crystal, space group, case, functional, γ_surf [J m-2]
Ba2IrZrO6, Fm-3m, (331) surface, ML-r2SCAN meta-GGA, 1.5